Surrogate-model predictions

formula & functional & remark & interfacial work of separation [J m⁻²] \\
\hline
Sr2NI(0001) on a LaNbO4(22-1) substrate & ML-estimated r2SCAN+rVV10 & - & 0.31 \\
Ce(111) on Si-ended CoSi(111) (FeSi structure) & ML-estimated r2SCAN+rVV10 & this method has passed no lab check, and failed one on pairs that react & 3.61 \\
SnSe(010) (Cmcm) on a TlBiS2(0001) substrate & ML-estimated r2SCAN+rVV10 & - & 0.28 \\
RuAl(110)–SrO(110) (rock salt type) interface & ML-estimated r2SCAN+rVV10 & this method failed a lab check: a work of adhesion's change between two substrates & 1.46 \\
Fdd2 PdF4(010) on Cmce Bi2TeO6(110) & ML-estimated r2SCAN+rVV10 & - & 1.54 \\
V5Si3(110) on an YSb(100) substrate & ML-estimated r2SCAN+rVV10 & - & 2.28 \\
MoO3(100) on a BaCu2S2(001) substrate & ML-estimated r2SCAN+rVV10 & - & 0.72 \\
NiMnSb(110) on a NbSi2(10-10) substrate & ML-estimated r2SCAN+rVV10 & - & 2.54 \\
ZrGe2(001) on a HgIn(01-12) substrate & ML-estimated r2SCAN+rVV10 & - & 1.26 \\
P42/mnm Ti2N(110) on Fm-3m RbI(100) & ML-estimated r2SCAN+rVV10 & this method failed a lab check: work of separation & 0.62 \\
Cd(0001)–KBr(110) (rock salt type) interface & ML-estimated r2SCAN+rVV10 & this method failed a lab check: a work of adhesion's change between two substrates & 0.32 \\
Ca4Sb2O(001) on an ε-GaSe(0001) substrate & ML-estimated r2SCAN+rVV10 & - & 0.31 \\
ScB12(100) on a CaMnO3(010) substrate & ML-estimated r2SCAN+rVV10 & this method failed a lab check: work of separation & 3.32 \\
Pn-3m SiC2N4(110) on Fm-3m HfO2(111) & ML-estimated r2SCAN+rVV10 & - & 0.44 \\
Ti5Se4(100) on a ZnV2O6(001) substrate & ML-estimated r2SCAN+rVV10 & this method failed a lab check: work of separation & 0.94 \\
Fd-3m Ti2C(111) on Pm-3m LaPd3(111) & ML-estimated r2SCAN+rVV10 & - & 3.85 \\